A fitted model's guesses for possibly hypothetical materials

Y7Ni2Zn (P4/mbm), (211) surface by ML-DFT (r2SCAN) -> E_surf 1.14 J/m^2
FeGaZn (105) (I4mm, tetragonal) by ML-DFT (r2SCAN) -> E_surf 1.23 J/m^2
ordered Zr0.125Ti0.875 (001) (P4/mmm, tetragonal) by ML-DFT (r2SCAN) -> E_surf 1.71 J/m^2
ordered VAs0.5P0.5Ru (201) (C2, monoclinic) by ML-DFT (r2SCAN) -> E_surf 1.92 J/m^2
YZr (10-12) (P-6m2, hexagonal) by ML-DFT (r2SCAN) -> E_surf 1.32 J/m^2
La2CuZn3 (Pmm2), (010) surface by ML-DFT (r2SCAN) -> E_surf 1.09 J/m^2
ZrTi2C3 (0001) (P-3m1, trigonal) by ML-DFT (r2SCAN) -> E_surf 3.41 J/m^2
Mg3WRh4 (I4/mmm), (301) surface by ML-DFT (r2SCAN) -> E_surf 1.93 J/m^2